Properties predicted by machine learning (not calculations).

With ML-PBE0, we obtain for GdScWO6 (space group P321) an optical permittivity ε_opt of 4.20.

With ML-r²SCAN with HSE06 band edges, we obtain for a Zn dopant on a Cd site in Cu2CdSnSe2S2 (space group C2) (remark: further charges may be stable) a donor level (+/0) above Ev of 0.01 eV.

With ML-DD-RSH-CAM, we obtain for Mo on As's site in K2LiInAs2 (space group Cmce) (remark: further charges may be stable) a donor level (+/0) above Ev of 0.74 eV.

Calculations on amorphous Si7Ga12Te73Se8 with an ML model of a learned potential yield a density (d) of 5.20 g/cm^3.

With ML-HSE06 + SOC, we obtain for Al0.625Ga0.375N/In0.125Al0.1875Ga0.6875N on In0.1875Ga0.8125N(10−10) (remark: this method failed a lab check) a VBO (first layer − the second layer) of -0.21 eV.

With ML-DFT-r2SCAN, we obtain for ScTiSbO6 (space group P312) an ε∞ (r2SCAN) of 4.76.

With ML-DFT-r2SCAN, we obtain for Rb3PrF6 (space group C2/m) an ε∞ (r2SCAN) of 1.98.

Calculations on Ca3PtAg2 (space group Cmmm) with ML-DFT-r2SCAN yield a predicted bandgap of 0.00 eV.